Machine-learning estimates, not calculations

At the ML-predicted r2SCAN+rVV10 level, Fm-3m Ar(100) on P63/mmc MoTe2(0001) shows an interfacial work of separation of 0.15 J/m2. At the ML-predicted r2SCAN+rVV10 level, monoclinic MoO$_{2}$ (010) on YSi (010) shows an interfacial work of separation of 2.06 J/m2. According to ML-predicted r2SCAN+rVV10, Fe$_{3}$Al$_{2}$Si$_{4}$ (010) on Pt$_{2}$Te$_{3}$ (0001) has an interfacial work of separation of 1.24 J/m2. At the ML-predicted r2SCAN+rVV10 level, cubic ZnS (100) on Cu$_{3}$NbS$_{4}$ (100) shows an interfacial work of separation of 1.11 J/m2. At the ML-predicted r2SCAN+rVV10 level, SeO$_{2}$ (100) on Se (10$\bar{1}$0) shows an interfacial work of separation of 0.23 J/m2. At the ML-predicted r2SCAN+rVV10 level, RhSi (110) on tetragonal MoO$_{2}$ (100) shows an interfacial work of separation of 1.23 J/m2. At the ML-predicted r2SCAN+rVV10 level, NbGe$_{2}$ (0001) on Bi$_{2}$Te$_{2}$S (0001) (remark: this method failed a lab check: work of separation) shows an interfacial work of separation of 0.85 J/m2. At the ML-predicted r2SCAN+rVV10 level, Pd$_{4}$Se (001) on PrCd (100) shows an interfacial work of separation of 4.08 J/m2. According to ML-predicted r2SCAN+rVV10, Nb$_{2}$B$_{3}$ (010) on LaMg (110) has an interfacial work of separation of 3.09 J/m2. According to ML-predicted r2SCAN+rVV10, P42/mnm MoO2(100) on Cmce KO(111) (remark: this method failed a lab check: work of separation) has an interfacial work of separation of 0.7 J/m2. According to ML-predicted r2SCAN+rVV10, YbHg (110) on hexagonal GaN (11$\bar{2}$0) (remark: this method failed a lab check: work of separation) has an interfacial work of separation of 1.63 J/m2. According to ML-predicted r2SCAN+rVV10, Sb$_{2}$Te (0001) on LiZn (111) has an interfacial work of separation of 1.02 J/m2. At the ML-predicted r2SCAN+rVV10 level, Ca$_{2}$Pt$_{3}$O$_{8}$ (0001) on tetragonal ZrO$_{2}$ (101) shows an interfacial work of separation of 0.6 J/m2. According to ML-predicted r2SCAN+rVV10, TiSi (001) with an Ir (001) overlayer (remark: this method has passed no lab check, and failed one on pairs that react) has an interfacial work of separation of 4.86 J/m2. At the ML-predicted r2SCAN+rVV10 level, Zn(0001) on B-ended ReB2(0001) (rhenium diboride structure) (remark: this method has passed no lab check, and failed one on pairs that react) shows an interfacial work of separation of 1.21 J/m2. At the ML-predicted r2SCAN+rVV10 level, CuAu$_{3}$ (110) on monoclinic Ga$_{2}$O$_{3}$ (100) (remark: this method failed a lab check: work of separation) shows an interfacial work of separation of 0.91 J/m2. According to ML-predicted r2SCAN+rVV10, tetragonal YSi$_{2}$ (001) on ScRh$_{3}$ (100) has an interfacial work of separation of 6.14 J/m2. At the ML-predicted r2SCAN+rVV10 level, TiW (100) [bcc (100)] on CaTi$_{2}$O$_{4}$ (001) shows an interfacial work of separation of 2.64 J/m2. According to ML-predicted r2SCAN+rVV10, LaCu$_{2}$ (10$\bar{1}$0) on HfGe$_{2}$ (021) has an interfacial work of separation of 2.65 J/m2. At the ML-predicted r2SCAN+rVV10 level, Nb$_{2}$AlC (0001) on SrPd$_{5}$ (0001) shows an interfacial work of separation of 5.36 J/m2. According to ML-predicted r2SCAN+rVV10, Cmc21 MoP2(010) on P2/c ScTaO4(010) (remark: this method failed a lab check: work of separation) has an interfacial work of separation of 0.49 J/m2. At the ML-predicted r2SCAN+rVV10 level, Fm-3m TaC(100) on R-3m TlBiS2(10-11) (remark: this method failed a lab check: work of separation) shows an interfacial work of separation of 0.73 J/m2. At the ML-predicted r2SCAN+rVV10 level, Pm-3m VIr3(100) on Pnnm PtO2(100) (remark: this method failed a lab check: work of separation) shows an interfacial work of separation of 5.06 J/m2. According to ML-predicted r2SCAN+rVV10, Ti$_{3}$Se$_{4}$ (10$\bar{1}$0) on Fe$_{3}$Al (111) has an interfacial work of separation of 1.88 J/m2. At the ML-predicted r2SCAN+rVV10 level, B-terminated VB$_{2}$ (0001) with a Hf (0001) overlayer (remark: this method has passed no lab check, and failed one on pairs that react) shows an interfacial work of separation of 7.3 J/m2. At the ML-predicted r2SCAN+rVV10 level, SiS$_{2}$ (110) on NaN$_{3}$ (01$\bar{1}$2) shows an interfacial work of separation of 0.21 J/m2. According to ML-predicted r2SCAN+rVV10, Cmcm FeAl6(001) on I4/mmm Pt2Si(101) has an interfacial work of separation of 3.03 J/m2. At the ML-predicted r2SCAN+rVV10 level, PdCoO$_{2}$ (01$\bar{1}$2) on InGaAs$_{2}$ (001) [zincblende (100)] (remark: this method failed a lab check: work of separation) shows an interfacial work of separation of 1.14 J/m2. According to ML-predicted r2SCAN+rVV10, MgSe$_{2}$ (100) on InGaSb$_{2}$ (100) [zincblende (110)] has an interfacial work of separation of 0.43 J/m2. At the ML-predicted r2SCAN+rVV10 level, BaNbO$_{3}$ (100) on tetragonal BaTiO$_{3}$ (110) (remark: this method failed a lab check: work of separation) shows an interfacial work of separation of 1.91 J/m2. At the ML-predicted r2SCAN+rVV10 level, Im-3m Li(110) on P-4m2 AlGaAs2(100) [zincblende (110)] (remark: this method failed a lab check: work of separation) shows an interfacial work of separation of 1.53 J/m2. According to ML-predicted r2SCAN+rVV10, ScSi (010) on CoSn$_{2}$ (110) has an interfacial work of separation of 1.92 J/m2.